Estimates, from a fitted model

For each compound: ML-estimated coefficient of thermal conductivity [W/(m K)]; ML-estimated indentation hardness [GPa]; ML-estimated average volume per atom [Å³]; ML-estimated melting temperature [K]
CaCuC$_2$O$_6$ | 3.77 4.40 10.8 1257
NiZrAs | 8.3 6.5 15.2 1892
Cs$_2$Sn$_{0.89}$In$_{0.1}$I$_{5.9}$ | 0.389 0.66 45 711
SiGePb$_3$S$_6$ | 0.54 1.56 25 992
Rb$_2$Nd$_3$Lu$_3$S$_{10}$ | 1.39 2.91 27 1793
TbFe4As12 | 2.92 7.7 16.7 1367
HgCd$_2$NiS$_4$ (I$\bar{4}$, No. 82) | 1.06 1.54 22 1182
SrZnC$_2$O$_6$ | 2.28 3.91 11.4 1263
Ga1.44Sb0.56Se0.3 | 3.86 3.08 25 806
Bi$_4$Ga$_3$NdO$_{12}$ | 1.27 5.4 14.3 1362
CuCaOSe | 4.54 2.37 18.2 1283
Ba$_3$ZnSe$_4$ | 1.10 1.85 31 1625
YbCd2Bi2Mo6As9 | 2.18 5.2 19.7 1476
Cu$_3$NbS$_{3.78}$Se$_{0.22}$ (P$\bar{4}$3m, No. 215) | 3.48 3.40 20 1389
GaBa$_3$Sb$_3$ | 0.86 2.16 38 1342
Sc$_{1.55}$Eu$_{0.45}$Si$_2$O$_7$ | 5.0 10.5 11.9 2002